{"compound": "monolayer BiOCl/1T-TaSe₂", "method": "ML-r2SCAN+rVV10", "unrelaxed work of separation [J/m²]": 0.23}
{"compound": "monolayer PbI₂/TaSe₂", "method": "ML-r2SCAN+rVV10", "unrelaxed work of separation [J/m²]": 0.20}
{"compound": "monolayer Bi2Te3 on ZrTe2", "method": "ML-r2SCAN+rVV10", "unrelaxed work of separation [J/m²]": 0.25}
{"compound": "monolayer α-In₂Se₃ (octahedral In down)/Au(111)", "method": "ML-r2SCAN+rVV10", "unrelaxed work of separation [J/m²]": 0.72}
{"compound": "monolayer MoSSe (Se side down)/Sc(0001)", "method": "ML-r2SCAN+rVV10", "unrelaxed work of separation [J/m²]": 1.97}
{"compound": "monolayer TiS₃/Pt(100)", "method": "ML-r2SCAN+rVV10", "unrelaxed work of separation [J/m²]": 2.16}
{"compound": "monolayer WSSe (S side down)/Ag(111)", "method": "ML-r2SCAN+rVV10", "unrelaxed work of separation [J/m²]": 0.65}
{"compound": "monolayer BiOI/graphite", "method": "ML-r2SCAN+rVV10", "unrelaxed work of separation [J/m²]": 0.26}
{"compound": "monolayer PdSe₂/Os(0001)", "method": "ML-r2SCAN+rVV10", "unrelaxed work of separation [J/m²]": 3.63}
{"compound": "monolayer PtS₂/TaS₂", "method": "ML-r2SCAN+rVV10", "unrelaxed work of separation [J/m²]": 0.29}
{"compound": "monolayer GeS/CoSi₂(111)", "method": "ML-r2SCAN+rVV10", "unrelaxed work of separation [J/m²]": 1.18}
{"compound": "monolayer WSi₂N₄/Ta₂Se", "method": "ML-r2SCAN+rVV10", "unrelaxed work of separation [J/m²]": 0.35}
{"compound": "monolayer SnO/Ir(100)", "method": "ML-r2SCAN+rVV10", "unrelaxed work of separation [J/m²]": 2.82}
{"compound": "monolayer WSSe (Se side down) on graphite", "method": "ML-r2SCAN+rVV10", "unrelaxed work of separation [J/m²]": 0.33}
{"compound": "monolayer PtS2 on Ca2N", "method": "ML-r2SCAN+rVV10", "unrelaxed work of separation [J/m²]": 2.19}
{"compound": "monolayer SnO on HfTe2", "method": "ML-r2SCAN+rVV10", "unrelaxed work of separation [J/m²]": 0.20}
{"compound": "monolayer WS2 on CuZn(110)", "method": "ML-r2SCAN+rVV10", "unrelaxed work of separation [J/m²]": 0.53}
{"compound": "monolayer arsenene on IrO2(110)", "method": "ML-r2SCAN+rVV10", "unrelaxed work of separation [J/m²]": 2.10}
{"compound": "monolayer BiOI/Ca₂N", "method": "ML-r2SCAN+rVV10", "unrelaxed work of separation [J/m²]": 1.36}
{"compound": "monolayer PtSe₂/HfSiS", "method": "ML-r2SCAN+rVV10", "unrelaxed work of separation [J/m²]": 0.30}
{"compound": "monolayer MoSe₂/Pb(110)", "method": "ML-r2SCAN+rVV10", "unrelaxed work of separation [J/m²]": 0.43}
{"compound": "monolayer SnSe₂/Ru(0001)", "method": "ML-r2SCAN+rVV10", "unrelaxed work of separation [J/m²]": 5.22}
{"compound": "monolayer MoTe₂/WSi₂(110)", "method": "ML-r2SCAN+rVV10", "unrelaxed work of separation [J/m²]": 0.99}
{"compound": "monolayer antimonene/Pt₃Sn(111)", "method": "ML-r2SCAN+rVV10", "unrelaxed work of separation [J/m²]": 1.66}